* Al2MoO6 (space group I4_1/amd, tetragonal): ML-HSE06 hybrid DFT high-frequency dielectric constant ε∞ 3.65
* In2GeTe (110) (space group I-42d, tetragonal): ML-r²SCAN+rVV10 E_vac − E_VBM 4.82 eV
* Cs4Li2CrGa2P2S12 (space group P21): ML-r²SCAN+rVV10 ΔEf -1.09 eV per atom
* InAsSe (space group Pm, monoclinic): ML-HSE06 hybrid DFT predicted energy gap 1.32 eV
* Cd4TeS3 (space group P-4m2, tetragonal): ML-r2SCAN meta-GGA bulk modulus B0 54 GPa
* V2ZnSi3 (space group P-1), (100) surface: ML-r2SCAN meta-GGA surface energy 1.70 J/m²
* Td-MoTe2/monolayer GaSe junction: ML-r²SCAN+rVV10 work of adhesion W_adh for rigid separation 0.23 J/m²
* Zn6Pd3O6(BO3)2 (space group Cmmm), (110) surface: ML-r2SCAN meta-GGA E_vac − E_VBM 5.42 eV
* GaAs/Al0.0625Ga0.9375Sb, pseudomorphic on InAs(110): ML-HSE06 with spin–orbit coupling (remark: this method failed a lab check) valence band offset ΔEv (positive if lower in the second layer) -0.33 eV
* Fe(110)/monolayer PbI2 junction: ML-r²SCAN+rVV10 with HSE06 band edges (remark: this method failed a lab check) Schottky barrier to the conduction band 0.66 eV
* Ir(111)/monolayer SnO junction: ML-r²SCAN+rVV10 work of adhesion W_adh for rigid separation 2.23 J/m²
* Li5Sr2Al5 (010) (space group Pmmm, orthorhombic): an ML model of the study of adsorption in HSE06+D4 (starting from r²SCAN's structures) chlorine adsorption energy E_ads at the HSE06-D4 level -2.78 eV
* Hf2Si/BeTe(110) metal-semiconductor junction: ML-r2SCAN meta-GGA interfacial energy σ 1.02 J/m²
* LaPO4 (space group P21/c), P on La's site: ML-DD-RSH-CAM (remark: further charges may be stable) charge-state transition level (-/0) referenced to the VBM 6.60 eV
* ScFeSiAg (space group P-1), Ag and Si on each other's sites, charge: 0: ML-r2SCAN meta-GGA formation energy of a close antisite pair 1.08 eV
* Ag3InBr6 (011) (space group P2_1/c, monoclinic): ML-r2SCAN meta-GGA E_vac − E_VBM 6.50 eV
* La6RhCl11 (space group C2/m, monoclinic): ML-HSE06 hybrid DFT predicted energy gap 0.83 eV
* YbVBi2P2O12 (space group Amm2, orthorhombic): ML-r2SCAN meta-GGA average linear thermal expansivity at room temperature 5.8 ×10⁻⁶ K⁻¹
* HfFe3Si2 (space group C2/m), (311) surface: ML-RPBE E_ads(S) from RPBE -2.29 eV
* NdAgHg (0001) (space group P-6m2, hexagonal): ML-r²SCAN+rVV10 surface energy 1.15 J/m²
* In0.5Ga0.5As0.0625Sb0.9375/AlSb, pseudomorphic on In0.375Al0.625Sb(001): ML-HSE06 with spin–orbit coupling (remark: this method failed a lab check) conduction band offset ΔEc (positive if lower in the first layer) 0.75 eV
* MoFe6Sb4 (110) (space group I4mm, tetragonal): ML-r2SCAN meta-GGA DFT-r2SCAN adsorption energy of atomic hydrogen -0.46 eV
* film of AuSn(10-10) on VFeSb(110): ML-r²SCAN+rVV10 (remark: this method failed a lab check) work of separation 1.93 J/m²
* Ba7Rh2Ag2 (space group P-1, triclinic): ML-r2SCAN meta-GGA shear modulus 7.2 GPa